According to ML-r²SCAN+U, Fe10SiNi2WO22 (No. 1) has a predicted VBM–CBM gap of 1.92 eV. At the ML-r²SCAN level, Ti3BeO5 (Amm2) shows a predicted VBM–CBM gap of 0.00 eV.